These calculated values have been blurred a little, so none is exact

C on Si's site next to C on Si's site in 4H-SiC was studied in approximate HSE06, where its energy released by the reaction C_Si(0) + C_Si(0) + 2 h⁺ → C_Si–C_Si(+2) equals 0.21 eV. Within approximate HSE06, one Ba atom in place of a host Hf atom with a single Al atom replacing Hf as its nearest neighbour in monoclinic HfO2 [P21/c] is found to have a pair binding energy at total charge -3 of 0.44 eV. The nearest-neighbour configuration of substitutional Si on the B site and H at an interstitial site in hexagonal BN was studied in approximate HSE06, where its binding energy with pair and constituents neutral equals 3.73 eV. The Zr_Sc substitutional defect paired with a vacancy on the Sc sublattice at nearest-neighbour distance in cubic Sc2O3 [Ia-3] was studied in approximate HSE06, where its equilibrium binding energy at the conduction band's bottom equals -0.53 eV. Within approximate HSE06, the F_i-F_i pair in fluorite CaF2 is found to have a binding energy (positive if they attract) (F_i(-1) + F_i(-1) → F_i–F_i(-2)) of -0.78 eV. F on O's site next to Ti on Mg's site in periclase (MgO) was studied in approximate HSE06, where its charge-conserving binding energy for F_O(+1) + Ti_Mg(+2) → F_O–Ti_Mg(+3) equals -1.27 eV. Within approximate HSE06, the In monovacancy as a nearest neighbour of the P vacancy in zinc-blende InP (remark: v_In(0) can rearrange into a lower defect; the host may rearrange around v_In(0); v_In can rearrange into a lower defect) is found to have a charge-conserving binding energy for v_In(0) + v_P(+1) → v_In–v_P(+1) of 2.02 eV. Within approximate HSE06, the In vacancy with one Mg atom in place of a host Zn atom as its nearest neighbour in InGaZnO4 [P2/m] (an ordered alloy) (remark: Mg_Zn–v_In(-3) can rearrange into a lower defect; Mg_Zn–v_In can rearrange into a lower defect) is found to have a defect-pair binding energy for Mg_Zn(0) + v_In(-3) → Mg_Zn–v_In(-3) of 0.19 eV. As on Ga's site next to interstitial H in zinc-blende GaAs was studied in approximate HSE06, where its binding energy (positive if they attract) (As_Ga(0) + H_i(+1) → As_Ga–H_i(+1)) equals 1.16 eV. B on Si's site next to S on Si's site in Si-I was studied in approximate HSE06, where its neutral complex dissociation energy equals 1.76 eV. Within approximate HSE06, P on Si's site next to interstitial H in hafnon, HfSiO4 is found to have a binding energy (positive if they attract) (P_Si(-1) + H_i(-1) → P_Si–H_i(-2)) of 0.02 eV. Within approximate HSE06, C on Ga's site next to interstitial H in wurtzite GaN is found to have a neutral-state association energy of 4.05 eV. Within approximate HSE06, Zr on Al's site next to Zr on Al's site in α-Al2O3 [R-3c] is found to have a pair binding energy at total charge +1 of 1.06 eV. C on O's site next to Sr on Hf's site in Hf0.5Zr0.5O2 in hafnia's polar orthorhombic form, with Hf and Zr in alternate (001) planes was studied in approximate HSE06 (remark: C_O–Sr_Hf(+4) may not be converged; the host may rearrange around C_O(+6); C_O(+6) may not be converged; the host may rearrange around Sr_Hf(+2)), where its binding energy when E_F lies at the host's own trapped hole's level equals 0.43 eV. Within approximate HSE06, the In-on-Sn substitution directly beside a vacancy on the Sn sublattice in litharge-type SnO is found to have a defect-pair binding energy for In_Sn(-1) + v_Sn(-2) + 2 h⁺ → In_Sn–v_Sn(-1) of 0.23 eV. Within approximate HSE06, the nearest-neighbour configuration of one Al atom in place of a host Ga atom and substitutional Ge on the Ga site in monoclinic Ga2O3 is found to have a binding energy (positive if they attract) (Al_Ga(0) + Ge_Ga(+1) → Al_Ga–Ge_Ga(+1)) of -0.05 eV.